| Crystal | Space group | System | Method | Remark | Ionization potential [eV] |
|---|---|---|---|---|---|
| LiAlSi2O6·H2O | P1 | (11-1) surface, from the bulk band edges | ML-r²SCAN | - | 7.91 |
| (100) Ba2Ge3O8 surface | #14 | from the bulk band edges | ML-HSE | - | 7.33 |
| (001) NaPr(SO4)2 surface | #2 | from the bulk band edges | ML-r²SCAN | 4f levels left out | 8.30 |
| (110) C20H12Cd3N14As6 surface | #2 | from the bulk band edges | ML-r2SCAN+rVV10 | - | 5.81 |
| (111) BaCa2(CO3)2F2 surface | #63 | from the bulk band edges | ML-HSE | - | 7.14 |
| (11-2) CsKMn2Te2S2O16 surface | #8 | from the bulk band edges | ML-HSE | - | 8.39 |
| Li2Ni3AlO6 | C2 | (001) surface, from the bulk band edges | ML-HSE | - | 4.68 |
| (21-1) Zn2FeSbO6 surface | #11 | from the bulk band edges | ML-r2SCAN+U | - | 7.13 |